Estimates, from a fitted model

ML-estimated a lattice parameter [angstroms]
N0.02C0.98 (P63/mmc) 3.246
ZnInGaS4 (Fd-3m) 9.38
FeSb3V8O16 (Fd-3m) 9.65
GdMoSi (P4/nmm) 4.207
BaK2V2ZnS8 (P-3m1) 7.67
Ga2RhSe4 (gallium rhodium selenide) (P-3m1) 4.720
Pd2SbSr2 (P4/mbm) 7.61
V3InN (vanadium indium nitride) (Pm-3m) 3.885
AlB6Sn6 (P6/mmm) 6.86
H7NI4 (R3c) 8.89
Pb2CI2O3 (P4/mbm) 7.50
FePtGe (iron platinum germanide) (P-62c) 5.808
Al0.837Co0.093B2 (aluminum cobalt boride) (P6/mmm) 4.004
Tm3MnHoS7 (thulium manganese holmium sulfide) (P63) 9.82
CaO3 (calcium oxide) (P63/mmc) 4.994
Ca3B7O13(OH) (R3c) 10.68